Output of a DFT surrogate for materials that may not exist (not first-principles results).

We ran ML-HSE06 with spin–orbit coupling on the InₓGa₁₋ₓAs (x = 0.125)/GaSb interface grown on In₀.₈₇₅Ga₀.₁₂₅P(001) (remark: this method failed a lab check) and found that its barrier height for holes going from In₀.₁₂₅Ga₀.₈₇₅As to GaSb is -0.8 eV.
We ran ML-r²SCAN+U and HSE06 on Co1 La1 O8 P2 [P1̄] and found that its high-frequency dielectric constant is 3.5.
When the (100) face of Bi1 Li1 Se2 [Fd3̄m] is calculated with ML-r²SCAN+rVV10, the ionisation energy is 5.0 eV.
When Au1 Bi2 Co3 [R3m] is calculated with ML-DFT (r2SCAN), the resistivity ρ at 300 K is 48 μΩ cm.
When glassy Si₀.₈₄P₀.₁Al₀.₀₆O₂.₀₂ is calculated with ML-r²SCAN+rVV10 (remark: a learned potential made the glass), the modulus of elasticity in tension is 66 GPa.
We ran ML-DFT (r2SCAN) on the (211̄) face of Ni₂P (dinickel phosphide) [P6̄] and found that its surface energy per unit area is 1.2 J/m².
When Au1 In1 S2 [I4̄2m] is calculated with ML-r²SCAN+rVV10, the bulk modulus B0 is 28 GPa.
We ran ML-DFT (r2SCAN) on the (010) surface of MgAlTlSnP4 [Pc] and found that its ionisation energy is 5.5 eV.
When Sb and Ru on each other's sites in Sb2RuO6 [Pc] (charge: 0) is calculated with ML-DFT (r2SCAN), the defect formation energy E_form of a closely spaced antisite pair is 0.9 eV.
We ran ML-DFT (r2SCAN) on the (311̄) face of Cd8 Ga8 O1 P8 S7 [P1] (from the bulk band edges) and found that its ionisation energy is 5.7 eV.
When Fm-3m Mg2Si(111) on P4mm BaTiO3(100) is calculated with ML-r²SCAN+rVV10 with HSE06 band edges, the barrier height for holes going from Mg₂Si to BaTiO₃ is 3.3 eV.
When F3 O3 V2 [Cm] is calculated with ML-r²SCAN+U and HSE06, the static relative permittivity is 16.
We ran ML-DFT (r2SCAN) on Ni3 Pt1 Si6 [R3̄m] (remark: without LO-TO splitting) and found that its ω_max(Γ) is 403 cm^-1.
When CoAl(110) on Dy(101̄0) is calculated with ML-r²SCAN+rVV10 (remark: this method failed a lab check), the W_sep is 3.1 J/m².
We ran ML-DFT (r2SCAN) on RuZn3 on α-Ga2O3(11-20) and found that its interface energy E_int is 0.9 J/m².
When Al1 Cs1 Ga1 Rb1 Se4 [Cc] is calculated with ML-hybrid DFT (HSE06), the high-frequency dielectric constant is 4.1.
When single-layer SnSe supported on ZrTe₂ is calculated with ML-r²SCAN+rVV10, the Wad (unrelaxed) is 0.3 J/m².
When Br4 K1 Li1 Na2 [Cmcm] is calculated with ML-hybrid DFT (HSE06), the high-frequency dielectric constant is 2.7.
When amorphous B46Si44P10 oxide is calculated with ML-r²SCAN+rVV10 (remark: a learned potential made the glass), the gravimetric density is 2.1 g cm⁻³.
When Na9Al7Cu4Te14S3 [I4/mcm] is calculated with ML-DFT (r2SCAN), the high-frequency dielectric constant ε∞ (r2SCAN) is 6.1.
When K2Rh3Te6 [C2/m] is calculated with ML-r²SCAN+rVV10, the shear modulus μ is 17 GPa.
When glassy Y₀.₈₁Pb₀.₁₉O₁.₄₀₅ is calculated with ML-DFT (r2SCAN) (remark: a learned potential made the glass), the εs is 20.
When S1 Sc3 Te2 [P3̄m1] is calculated with ML-PBEsol with spin–orbit coupling, the resistivity ρ at 300 K is 74 μΩ cm.
When RhSn on AlGaN2(000-1) is calculated with ML-DFT (r2SCAN), the interface energy E_int is 2.2 J/m².